- Sr12BiV7O32 (P1), (001) surface: ML-r²SCAN IP 5.11 eV
- amorphous Sb23Ge37Se40: ML-r²SCAN with HSE06's shift (remark: a learned potential made the glass; this method failed a lab check) estimated optical band gap (Tauc) 0.58 eV
- Mn3Mg5C8 (P3m1): ML-r²SCAN K_0 108 GPa
- orthorhombic Ca2SnO4(010)/cubic Si(100) heterointerface, lattice match 2: ML-r²SCAN+rVV10 with HSE06 band edges valence band offset E_v(Ca2SnO4) − E_v(Si) -3.12 eV
- Sr2Ga2O5 (Pbca): ML-HSE (remark: without LO-TO splitting) highest optical phonon frequency at Γ 768 cm-1
- TiZn2Os3 (R-3), interchange of one Ti atom and one Os atom, charge: 0: ML-r²SCAN antisite pair formation energy (nearby sites) 0.03 eV
- MoPt3As5 (P3m1): ML-r²SCAN+rVV10 formation energy per atom -0.32 eV atom⁻¹
- KHg3Bi(100) surface (I4mm): ML-r²SCAN+rVV10 surface energy σ 0.42 J m⁻²
- Lu8In7FeF48 (Pmn2_1): ML-r²SCAN electron band mass 23.2 m_e
- Fe(110) on Li-ended LiAlO2(101) (γ-LiAlO2 structure): ML-r²SCAN+rVV10 with HSE06 band edges n-type Schottky barrier 2.19 eV
- Al10Si2O19 (Cmc2_1): ML-r²SCAN effective mass of holes 10.1 m_e
- Rb2RuAs2(021) surface (Ibam): ML-r²SCAN work function Φ 2.08 eV
- tetragonal La2O2Te(101) with a CsCl-type TmTl(100) overlayer, lattice match 2: ML-r²SCAN+rVV10 with HSE06 band edges (remark: this method failed a lab check; 4f levels left out) n-type Schottky barrier 0.36 eV
- melt-quenched amorphous Al2O3-SnO2-In2O3 (molar ratio 41.6:40:18.4): ML-r²SCAN+rVV10 (remark: a learned potential made the glass) modulus of elasticity 137 GPa
- melt-quenched amorphous S45Co35Sb20: ML-r²SCAN+rVV10 (remark: a learned potential made the glass) modulus of elasticity 53 GPa
- melt-quenched amorphous Si0.64La0.31Ti0.05O1.17N0.45: ML-r²SCAN (remark: a learned potential made the glass) per-atom formation energy -2.64 eV atom⁻¹
- Ba5Sc2Ru2O13 (Cmcm): ML-DD-r²SCANH with spin-orbit coupling estimated energy band gap 2.64 eV
- monoclinic Al2O3(100) with a tetragonal CrO2(100) overlayer: ML-r²SCAN+rVV10 with HSE06 band edges (remark: this method failed a lab check) n-type Schottky barrier 4.80 eV
- SmYIn14O24 (R-3): ML-r²SCAN+rVV10 (remark: without LO-TO splitting) highest optical phonon frequency at Γ 658 cm-1
- MgIr2/AlN(10-10) contact: ML-r²SCAN with HSE06 band edges (remark: this method failed a lab check) n-type Schottky barrier 3.13 eV
- YAg4P2(211) surface (P4_2/mnm): ML-r²SCAN H adsorption energy (r2SCAN) -0.35 eV
- GaCrCl2F (P4/mmm): ML-r²SCAN+U estimated energy band gap 0.25 eV
- In(101)/β-gallia-type Ga2O3(100): ML-r²SCAN+rVV10 (remark: this method failed a lab check) work of separation (WoS) 0.47 J m⁻²
- AgCuZnSiTe4 (I-4), Li_{Zn}: ML-r²SCAN+rVV10 with HSE06 band edges (remark: further charges may be stable) (0/-) charge transition level above the VBM 0.04 eV